Neural-network predictions for possibly hypothetical materials.

With ML-r2SCAN with HSE06 band edges, we obtain for P on O's site in MgTi2O5 (Cmcm) (in the growth that favours it most) (remark: further charges may be stable) an E_form (EF at midgap) of 1.57 eV.

Calculations on a vacant molybdenum site in Mo1 O6 Sc2 (No. 136) (at the defect's most favorable μ limit) with ML-r2SCAN with HSE06 band edges (remark: further charges may be stable) yield an E_form (EF at midgap) of 7.59 eV.

With ML-r2SCAN+rVV10 with HSE06 band edges, we obtain for a vacant antimony site in As2 Cs9 Ga6 K18 Sb13 (No. 12) (at the defect's most favorable μ limit) (remark: further charges may be stable) an E_form (EF at midgap) of 1.27 eV.

Calculations on a barium substitutional on potassium in K4 Rb2 S3 (No. 12) (at the defect's most favorable μ limit) with ML-r2SCAN with HSE06 band edges (remark: further charges may be stable) yield an E_form (EF at midgap) of -0.34 eV.

With an ML model of the study of a defect (r2SCAN+rVV10, against HSE06's band edges), we obtain for interstitial hydrogen in Al6 Ga1 Sb7 (No. 146) (remark: further charges may be stable) a defect formation enthalpy at mid-gap EF under the growth conditions most favourable to the defect of 1.58 eV.

Calculations on interstitial Mn in AgMg2InSe4 (Cm) with an ML model of the study of a defect (r2SCAN+rVV10, against HSE06's band edges) (remark: further charges may be stable) yield a defect formation enthalpy at mid-gap EF under the growth conditions most favourable to the defect of 1.16 eV.

Calculations on U on Ca's site in CaZnOS (P63mc) with an ML model of the study of a defect (r2SCAN, against HSE06's band edges) (remark: further charges may be stable) yield a defect formation enthalpy at mid-gap EF under the growth conditions most favourable to the defect of 0.94 eV.

With ML-r2SCAN with HSE06 band edges, we obtain for a terbium substitutional on neodymium in Ba1 Ga1 Nd1 O4 (No. 19) (at the defect's most favorable μ limit) (remark: further charges may be stable) an E_form (EF at midgap) of 0.23 eV.

With ML-r2SCAN with HSE06 band edges, we obtain for a vacant boron site in B4 Hg3 O6 S6 Y2 (No. 167) (at the defect's most favorable μ limit) (remark: further charges may be stable) an E_form (EF at midgap) of 3.31 eV.

With ML-r2SCAN+rVV10 with HSE06 band edges, we obtain for a platinum substitutional on indium in Ca1 In1 Se4 Y1 (No. 74) (at the defect's most favorable μ limit) (remark: further charges may be stable) an E_form (EF at midgap) of 1.64 eV.

With ML-r2SCAN+rVV10 with HSE06 band edges, we obtain for N on S's site in Cu2ZnGeTe3S (Cm) (in the growth that favours it most) (remark: further charges may be stable) an E_form (EF at midgap) of 2.12 eV.

Calculations on an antimony substitutional on germanium in Al2 Ge2 S7 (No. 15) (at the defect's most favorable μ limit) with ML-r2SCAN with HSE06 band edges (remark: further charges may be stable) yield an E_form (EF at midgap) of 1.15 eV.

With ML-r2SCAN with HSE06 band edges, we obtain for N on P's site in BaP10 (Cmc21) (in the growth that favours it most) (remark: further charges may be stable) an E_form (EF at midgap) of 1.17 eV.

Calculations on Sn on P's site in Na4CdP2 (I212121) (in the growth that favours it most) with ML-r2SCAN+rVV10 with HSE06 band edges (remark: further charges may be stable) yield an E_form (EF at midgap) of 1.27 eV.

With ML-r2SCAN with HSE06 band edges, we obtain for a vacant sulfur site in Cd2 S3 Si1 (No. 9) (at the defect's most favorable μ limit) (remark: further charges may be stable) an E_form (EF at midgap) of 1.31 eV.

Calculations on a vacant gallium site in Ga1 Hg2 K1 S4 (No. 121) (at the defect's most favorable μ limit) with ML-r2SCAN with HSE06 band edges (remark: further charges may be stable) yield an E_form (EF at midgap) of 1.62 eV.